These calculated values have been blurred a little, so none is exact

- θ-Al2O3 (space group C2/m), N on O's site: approximate HSE06 double donor level (2+/+) above E_v 0.42 eV